{"compound": "(001)-oriented AsHfPd5 surface", "space_group": "P4/mmm, No. 123", "method": "an ML model of the study of adsorption in HSE06 (starting from r²SCAN+rVV10's structures)", "S adsorption energy (HSE06) [eV]": -1.0}
{"compound": "(130)-oriented AgLiS surface", "space_group": "Cmcm, No. 63", "method": "an ML model of the study of adsorption in HSE06+D4 (starting from r²SCAN's structures)", "HSE06+D4 adsorption energy of oxygen [eV]": 2.2}
{"compound": "(211)-oriented MoNb2Te4 surface", "space_group": "P4/m, No. 83", "method": "ML-RPBE", "RPBE-calculated nitrogen adsorption energy ΔE_N* [eV]": 0.5}
{"compound": "(10-12)-oriented C10Nb2P7Ti15 surface", "space_group": "P6_3/mmc, No. 194", "method": "ML-BEEF-vdW, on RPBE's structures", "BEEF-vdW adsorption energy of OH [eV]": -2.0}
{"compound": "K2MnTiS4", "space_group": "Fddd", "system": "(102) surface", "method": "an ML model of the study of adsorption in HSE06 (starting from r²SCAN's structures)", "O adsorption energy (HSE06) [eV]": 1.2}
{"compound": "(110)-oriented AgLa4Ru surface", "space_group": "F-43m, No. 216", "method": "ML-RPBE", "RPBE-calculated hydrogen adsorption energy ΔE_H* [eV]": -0.7}
{"compound": "Si7Sn3GeN21", "space_group": "Pmc21", "system": "(010) surface", "method": "ML-BEEF-vdW, on RPBE's structures", "H adsorption energy (BEEF-vdW) [eV]": -1.2}
{"compound": "(115)-oriented Al4Cu15Pd surface", "space_group": "P4/mmm, No. 123", "method": "an ML model of the study of adsorption in HSE06 (starting from r²SCAN+rVV10's structures)", "S adsorption energy (HSE06) [eV]": -1.4}
{"compound": "(10-1)-oriented CrMn2Te3 surface", "space_group": "P2_1/m, No. 11", "method": "ML-RPBE", "RPBE-calculated oxygen adsorption energy ΔE_O* [eV]": 1.0}
{"compound": "(010)-oriented AsCa3P2 surface", "space_group": "Cm, No. 8", "method": "ML-RPBE", "RPBE adsorption energy of CO [eV]": -0.7}
{"compound": "(0001)-oriented B8Hf5In2 surface", "space_group": "R-3m, No. 166", "method": "ML-RPBE", "RPBE-calculated oxygen adsorption energy ΔE_O* [eV]": 0.6}
{"compound": "V4GeC2P", "space_group": "P-6m2", "system": "(10-10) surface", "method": "ML-DFT (r2SCAN)", "hydrogen adsorption energy calculated with the r²SCAN functional [eV]": -0.2}
{"compound": "(001)-oriented GeIr14Mo surface", "space_group": "Cmmm, No. 65", "method": "ML-RPBE", "RPBE-calculated oxygen adsorption energy ΔE_O* [eV]": 0.7}
{"compound": "(104)-oriented HfPd9Sn2 surface", "space_group": "P4/mmm, No. 123", "method": "ML-RPBE", "RPBE-calculated hydrogen adsorption energy ΔE_H* [eV]": -0.5}
{"compound": "Sc8Al2Si5Os3C", "space_group": "Immm", "system": "(010) surface", "method": "ML-DFT (r2SCAN)", "sulfur adsorption energy calculated with the r²SCAN functional [eV]": -3.1}
{"compound": "(201)-oriented Al5CuSe8 surface", "space_group": "C2, No. 5", "method": "ML-RPBE", "RPBE adsorption energy of OOH [eV]": 3.3}
{"compound": "(110)-oriented IrSb surface", "space_group": "P4_132, No. 213", "method": "ML-RPBE", "RPBE-calculated oxygen adsorption energy ΔE_O* [eV]": 1.3}
{"compound": "(031)-oriented PPt2 surface", "space_group": "Immm, No. 71", "method": "ML-RPBE", "RPBE-calculated hydrogen adsorption energy ΔE_H* [eV]": -0.2}
{"compound": "(211)-oriented type-II clathrate NaSi17 surface", "method": "ML-DFT (r2SCAN)", "hydrogen adsorption energy calculated with the r²SCAN functional [eV]": -0.9}
{"compound": "Sr6In2Ga", "space_group": "Fmmm", "system": "(021) surface", "method": "ML-RPBE", "RPBE-calculated hydrogen adsorption energy ΔE_H* [eV]": -0.5}
{"compound": "Zn2SnTiAs4", "space_group": "I-4", "system": "(100) surface", "method": "ML-RPBE", "RPBE-calculated hydrogen adsorption energy ΔE_H* [eV]": 0.1}
{"compound": "(110)-oriented Au5Ho3 surface", "space_group": "Cmcm, No. 63", "method": "an ML model of the study of adsorption in HSE06+D4 (starting from r²SCAN's structures)", "HSE06+D4 adsorption energy of hydrogen [eV]": -0.3}
{"compound": "(101)-oriented maricite-type AgMgO4V surface", "method": "ML-RPBE", "RPBE-calculated hydrogen adsorption energy ΔE_H* [eV]": 0.1}
{"compound": "(010)-oriented S2Sc4Tl surface", "space_group": "Cmcm, No. 63", "method": "ML-RPBE", "RPBE adsorption energy of OH [eV]": -2.4}